A fitted model's guesses

At the ML model of a dielectric-dependent hybrid + SOC level, the NaSbO3/AgNb0.5Ta0.5O3 heterojunction grown on BaSn0.5Ge0.5O3(001) (remark: this method failed a lab check) shows a hole barrier from the first layer into the second of -1.14 eV. At the ML model of a dielectric-dependent hybrid + SOC level, PbTiO3/PbHf0.25Ti0.75O3 on Ba0.5Pb0.5Ti0.25Ge0.75O3(001) (remark: this method failed a lab check) shows a hole barrier from the first layer into the second of 0.08 eV. At the ML model of a dielectric-dependent hybrid + SOC level, the Pb0.5Ca0.5TiO3/KSbO3 heterojunction grown on NaNbO3(001) (remark: this method failed a lab check) shows a hole barrier from the first layer into the second of 1.84 eV. At the ML model of a dielectric-dependent hybrid + SOC level, the Sr0.5Ba0.5HfO3/BaSn0.25Zr0.75O3 heterojunction grown on Ba0.5Pb0.5HfO3(001) (remark: this method failed a lab check) shows a hole barrier from the first layer into the second of -0.04 eV. At the ML model of a dielectric-dependent hybrid + SOC level, the Bi0.5Y0.5ScO3/CaZrO3 heterojunction grown on SrSn0.5Ti0.5O3(001) (remark: this method failed a lab check) shows a hole barrier from the first layer into the second of 1.34 eV. According to an ML model of a dielectric-dependent hybrid + SOC, the Na0.5K0.5SbO3/KNb0.5Ta0.5O3 heterojunction grown on SrTiO3(001) (remark: this method failed a lab check) has a hole barrier from the first layer into the second of -0.48 eV. According to an ML model of a dielectric-dependent hybrid + SOC, La0.5Bi0.5Al0.25Sc0.75O3/NaSbO3 on NdGaO3(001) (remark: this method failed a lab check) has a hole barrier from the first layer into the second of 1.79 eV. At the ML model of a dielectric-dependent hybrid + SOC level, the PbZrO3/BaSn0.5Zr0.5O3 heterojunction grown on K0.5Ag0.5NbO3(001) (remark: this method failed a lab check) shows a hole barrier from the first layer into the second of 1.32 eV. According to an ML model of a dielectric-dependent hybrid + SOC, the Na0.5K0.5SbO3/PbTiO3 heterojunction grown on Ba0.5Sr0.5TiO3(001) (remark: this method failed a lab check) has a hole barrier from the first layer into the second of -1.72 eV. At the ML model of a dielectric-dependent hybrid + SOC level, the Ca0.5Pb0.5Zr0.25Hf0.75O3/LaScO3 heterojunction grown on La0.5Bi0.5ScO3(001) (remark: this method failed a lab check) shows a hole barrier from the first layer into the second of 1.03 eV. According to an ML model of a dielectric-dependent hybrid + SOC, the PbTi0.75Zr0.25O3/PbSnO3 heterojunction grown on SrHf0.75Sn0.25O3(001) (remark: this method failed a lab check) has a hole barrier from the first layer into the second of 0.38 eV. At the ML model of a dielectric-dependent hybrid + SOC level, the Ca0.5Sr0.5SnO3/Pb0.5Ba0.5TiO3 heterojunction grown on LaGa0.5Sc0.5O3(001) (remark: this method failed a lab check) shows a hole barrier from the first layer into the second of -1.69 eV. At the ML model of a dielectric-dependent hybrid + SOC level, KNb0.75Sb0.25O3/LaScO3 on SrHfO3(001) (remark: this method failed a lab check) shows a hole barrier from the first layer into the second of 0.10 eV. According to an ML model of a dielectric-dependent hybrid + SOC, β-Ga2O3/β-Al0.5In0.5GaO3 on β-Al1.25In0.25Ga0.5O3(010) (remark: this method failed a lab check) has a hole barrier from the first layer into the second of -0.27 eV. According to an ML model of a dielectric-dependent hybrid + SOC, PbZrO3/Ba0.5Pb0.5SnO3 on SrZr0.5Hf0.5O3(001) (remark: this method failed a lab check) has a hole barrier from the first layer into the second of 0.88 eV. At the ML model of a dielectric-dependent hybrid + SOC level, the Pb0.5Sr0.5TiO3/Pb0.5Sr0.5SnO3 heterojunction grown on PrScO3(001) (remark: this method failed a lab check) shows a hole barrier from the first layer into the second of 0.48 eV. According to an ML model of a dielectric-dependent hybrid + SOC, the β-Al0.5In0.25Ga1.25O3/β-Al1.5In0.25Ga0.25O3 heterojunction grown on β-Al0.25Ga1.75O3(010) (remark: this method failed a lab check) has a hole barrier from the first layer into the second of 0.30 eV. At the ML model of a dielectric-dependent hybrid + SOC level, β-Al1.5Ga0.5O3/β-Al1.25In0.5Ga0.25O3 on β-Ga2O3(−201) (remark: this method failed a lab check) shows a hole barrier from the first layer into the second of -0.47 eV. According to an ML model of a dielectric-dependent hybrid + SOC, the KNb0.75Ta0.25O3/KTaO3 heterojunction grown on KTa0.5Nb0.5O3(001) (remark: this method failed a lab check) has a hole barrier from the first layer into the second of 0.16 eV. According to an ML model of a dielectric-dependent hybrid + SOC, the KSb0.5Ta0.5O3/KNb0.5Ta0.5O3 heterojunction grown on CaHfO3(001) (remark: this method failed a lab check) has a hole barrier from the first layer into the second of -0.42 eV. According to an ML model of a dielectric-dependent hybrid + SOC, the LaSc0.75Ga0.25O3/PbTiO3 heterojunction grown on KTaO3(001) (remark: this method failed a lab check) has a hole barrier from the first layer into the second of -1.12 eV. According to an ML model of a dielectric-dependent hybrid + SOC, the K0.5Ag0.5Ta0.75Nb0.25O3/CaZrO3 heterojunction grown on BaSnO3(001) (remark: this method failed a lab check) has a hole barrier from the first layer into the second of 0.70 eV. According to an ML model of a dielectric-dependent hybrid + SOC, the LaSc0.25Ga0.75O3/PbSnO3 heterojunction grown on SrSnO3(001) (remark: this method failed a lab check) has a hole barrier from the first layer into the second of -0.59 eV. At the ML model of a dielectric-dependent hybrid + SOC level, the Bi0.5La0.5GaO3/YScO3 heterojunction grown on SrZrO3(001) (remark: this method failed a lab check) shows a hole barrier from the first layer into the second of 0.48 eV.